Provenance: each value below was estimated by a machine-learned model emulating the named method, and none was calculated or measured. Some random noise has been added.

Within ML-predicted DFT (r2SCAN), the work of separation after relaxation for rutile-structured TiO2(110) covered first with an amount of Mg equivalent to 2.17 ML and then with Sb(0001) (remark: not checked against measurements) comes to 1.06 J/m².
The ML-predicted DFT (r2SCAN) result for the relaxed adhesion energy (work per area to split the interface, minimized over which surface keeps the impurity) of the Nb(110)-on-B-ended Ta2B(001) interface carrying Mg at a coverage of 1 ML (remark: not checked against measurements) is about 2.8 J/m².
Using ML-predicted r2SCAN+rVV10, we find that the relaxed interfacial work of separation for the Ag(111)/Hf-ended HfB2(0001) junction incorporating 1.0e15 Cl atoms per square centimetre (remark: this method has passed no lab check, and failed one on pairs that react) is 0.30 J/m².
Estimated interfacial work of separation for the Nb(110)/NaCl(110) interface with an amount of F equivalent to 1.06 ML (remark: this method failed a lab check: a work of adhesion's change between two substrates) (ML-predicted r2SCAN+rVV10): 0.6 J/m².
Applied to the Sc(0001)/B-ended ZrB2(0001) boundary decorated with 1.6e14 atoms/cm² of Zr (remark: this method has passed no lab check, and failed one on pairs that react), ML-predicted r2SCAN+rVV10 gives the impurity-modified work of separation as 6.9 J/m².
[ML-predicted r2SCAN+rVV10] The relaxed separation work for the Mo(110)/Y2Si2O7(110) junction incorporating N at a dose of 1.0e15 cm^-2 (remark: this method failed a lab check: a work of adhesion's change between two substrates) is 1.6 J/m².
ML-predicted r2SCAN+rVV10 | Sn(100) on B-ended ScB2(11-21) with Al at 9.5 atoms per nm² where the two meet (remark: this method has passed no lab check, and failed one on pairs that react) | relaxed separation work | 1.6 J/m²
Density functional theory with ML-predicted DFT (r2SCAN) puts the relaxed interfacial work of separation for an overlayer of In(101) on MoC(10-11) with 7.3 atoms/nm² of N at the buried interface (remark: not checked against measurements) at 0.8 J/m².
Entry for the interface between Os(0001) and β-gallia-structured Ga2O3(100) containing 2.8e14 Al atoms per square centimetre (remark: not checked against measurements): ML-predicted DFT (r2SCAN) relaxed work of separation (cost per unit area of detaching the film, with the impurity on the more favourable face) = about 1.03 J/m².
